# Machine-learning estimates for known or invented materials (not calculations)

Task: estimate the ML-DFT-r2SCAN result for CrMnP (space group Pnma).
Answer: estimated band gap 0.0 eV

Task: estimate the ML-r2SCAN with HSE06 band edges result for the Lu self-interstitial in Lu2O3 (space group Ia-3, no. 206) (remark: further charges may be stable).
Answer: (0/-) thermodynamic transition level above the valence band edge 5.4 eV

Q: What does ML-r2SCAN+rVV10 give for a hexagonal WS2(0001)/TbZn2Bi2(0001) [P-3m1] junction (remark: this method failed a lab check)?
A: The work of separation W_sep is 0.4 J m-2.

Task: estimate the ML-r2SCAN+rVV10 result for amorphous Al oxynitride with 66% N (remark: a learned potential made the glass).
Answer: density ρ 3.1 g/cm3

Task: estimate the ML-r2SCAN+rVV10 result for Cu3Au(111)/RhSi(001) (FeSi structure) (remark: this method failed a lab check).
Answer: work of separation W_sep 2.7 J m-2

Q: What does ML-DFT-r2SCAN give for a (001) slab of NiSc (space group C2/m, no. 12)?
A: The work function Φ is 3.1 eV.

Q: What does ML-r2SCAN+rVV10 give for Ge3Se2S (space group P-3m1)?
A: The bulk modulus B is 47 GPa.

Task: estimate the ML-r2SCAN+rVV10 result for a (10-1) slab of PbCaK2O4 (space group P2/m, no. 10).
Answer: ionization potential (IP) 4.3 eV

Task: estimate the ML-r2SCAN+rVV10 result for monolayer MoSSe (Se side down) on Sc(0001).
Answer: unrelaxed W_sep 2.0 J m-2

Task: estimate the ML-DFT-HSE06 result for AsSbO4 (space group C2, no. 5).
Answer: high-frequency dielectric constant 3.7

Task: estimate the ML-r2SCAN with hybrid band edges result for amorphous In2O3 on monolayer WS2 (remark: a learned potential made the glass; this method failed a lab check).
Answer: conduction band offset (barrier for electrons) -1.3 eV

Q: What does ML-r2SCAN+rVV10 give for Al2I3Cl3 (space group Pm, no. 6)?
A: The estimated band gap is 4.0 eV.

Q: What does ML-DFT-r2SCAN give for SnCaP4O12 (space group P-4, no. 81)?
A: The effective mass of holes is 5 m_e.

Task: estimate the ML-r2SCAN+rVV10 with HSE06 band edges result for Fe on Na's site in CsNaTe (space group P4/nmm) (remark: further charges may be stable).
Answer: (+/0) thermodynamic transition level above the valence band edge 2.0 eV

Task: estimate the ML-DFT-HSE06 result for GaInHgS4 (space group I-4, no. 82).
Answer: high-frequency dielectric constant 5.7

Task: estimate the ML-r2SCAN+rVV10 result for Ta(110)/Cu2O(111) (cuprite structure) (remark: this method failed a lab check).
Answer: work of separation W_sep 4.0 J m-2